Estimates for ideal, clean interfaces

ML-estimated r2SCAN+rVV10 gives a film of Cu2CdSnS4 (001) (I-42m) on CuBS2 (101) (I-42d) a work per unit area to separate the interface into two free surfaces of 0.57 J/m^2. ML-estimated r2SCAN+rVV10 predicts that Al3Sc(111) on MoN-ended MoN(11−20) (δ-MoN structure) (remark: this method has passed no lab check, and failed one on pairs that react) has a reversible work per unit area to separate the interface into two free surfaces of 3.51 J/m^2. ML-estimated r2SCAN+rVV10 predicts that a film of ThIr5 (11-21) (P6/mmm) on Pd (110) (Fm-3m) has a work per unit area to separate the interface into two free surfaces of 4.17 J/m^2. ML-estimated r2SCAN+rVV10 predicts that P-3m1 TiTe2(0001) on R-3m RbNdS2(0001) (remark: this method failed a lab check: work of separation) has a work per unit area to separate the interface into two free surfaces of 0.28 J/m^2. ML-estimated r2SCAN+rVV10 gives a film of HfO2 (100) (P42/nmc) on ScNiSb (110) (F-43m) a work per unit area to separate the interface into two free surfaces of 1.56 J/m^2. ML-estimated r2SCAN+rVV10 gives a film of LaSe (100) (Fm-3m) on KErTe2 (11-20) (R-3m) (remark: this method failed a lab check: work of separation) a work per unit area to separate the interface into two free surfaces of 0.74 J/m^2. ML-estimated r2SCAN+rVV10 predicts that a film of YMg (110) (Pm-3m) on VTc (111) (Pm-3m) has a work per unit area to separate the interface into two free surfaces of 3.3 J/m^2. ML-estimated r2SCAN+rVV10 gives a film of MoO3 (100) (Pnma) on Sr2PdO3 (001) (Immm) a work per unit area to separate the interface into two free surfaces of 0.84 J/m^2. ML-estimated r2SCAN+rVV10 gives a film of Bi3Se4 (0001) (R-3m) on Re (0001) (P63/mmc) a work per unit area to separate the interface into two free surfaces of 2.35 J/m^2. ML-estimated r2SCAN+rVV10 predicts that a film of NbAu2 (10-11) (P6/mmm) on Nb4AlC3 (0001) (P63/mmc) has a work per unit area to separate the interface into two free surfaces of 4.37 J/m^2. ML-estimated r2SCAN+rVV10 predicts that a film of TmTl (111) (Pm-3m) on NdMg2 (111) (Fd-3m) has a work per unit area to separate the interface into two free surfaces of 1.92 J/m^2. ML-estimated r2SCAN+rVV10 gives a film of Pt2Si (100) (I4/mmm) on Cr5B3 (001) (I4/mcm) a work per unit area to separate the interface into two free surfaces of 4.63 J/m^2. ML-estimated r2SCAN+rVV10 predicts that a film of SrTl (111) (Pm-3m) on YbSi2 (10-11) (P6/mmm) has a work per unit area to separate the interface into two free surfaces of 1.19 J/m^2. ML-estimated r2SCAN+rVV10 gives a film of Mo5Si3 (110) (I4/mcm) on NiTe2 (0001) (P-3m1) a work per unit area to separate the interface into two free surfaces of 2.23 J/m^2. ML-estimated r2SCAN+rVV10 gives a film of GdSb (100) (Fm-3m) on NbRu (101) (P4/mmm) a work per unit area to separate the interface into two free surfaces of 2.84 J/m^2. ML-estimated r2SCAN+rVV10 gives a film of Pt2B (0001) (P63/mmc) on CoGa3 (111) (P42/mnm) a work per unit area to separate the interface into two free surfaces of 3.28 J/m^2. ML-estimated r2SCAN+rVV10 predicts that a film of Re (10-10) (P63/mmc) on Ir2P (100) (Fm-3m) has a work per unit area to separate the interface into two free surfaces of 6.36 J/m^2. ML-estimated r2SCAN+rVV10 predicts that a film of WC (10-10) (P-6m2) on LiGa (110) (Fd-3m) has a work per unit area to separate the interface into two free surfaces of 2.47 J/m^2. ML-estimated r2SCAN+rVV10 predicts that Fd-3m Fe3O4(100) on Fm-3m NaBr(100) (remark: this method failed a lab check: work of separation) has a work per unit area to separate the interface into two free surfaces of 0.57 J/m^2. ML-estimated r2SCAN+rVV10 predicts that C2/m Pt3Si(110) on P63/mmc Mg(0001) has a work per unit area to separate the interface into two free surfaces of 3.27 J/m^2. ML-estimated r2SCAN+rVV10 gives a film of Na (110) (Im-3m) on Al (110) (Fm-3m) a work per unit area to separate the interface into two free surfaces of 0.91 J/m^2. ML-estimated r2SCAN+rVV10 predicts that a film of NdTe (100) (Fm-3m) on HfO2 (010) (Pbca) (remark: this method failed a lab check: work of separation) has a work per unit area to separate the interface into two free surfaces of 1.28 J/m^2. ML-estimated r2SCAN+rVV10 predicts that a film of MnPt (101) (P4/mmm) on PrOCl (001) (P4/nmm) (remark: this method failed a lab check: work of separation) has a work per unit area to separate the interface into two free surfaces of 0.5 J/m^2. ML-estimated r2SCAN+rVV10 predicts that a film of LiF (100) (Fm-3m) on InSe (0001) (R3m) has a work per unit area to separate the interface into two free surfaces of 0.22 J/m^2.